Properties predicted by machine learning for real and hypothetical materials (not simulated directly)

Within ML-r2SCAN with HSE06 band edges, a Lu3Si5/β-Ga2O3(010) Schottky contact (remark: this method failed a lab check) is found to have an n-type Schottky barrier of -0.01 eV.

a film of antifluorite K2Te(110) on cubic SiGe(110) was studied in ML-r2SCAN+rVV10 with HSE06 band edges, where its valence band offset of K2Te with respect to SiGe equals -1.85 eV.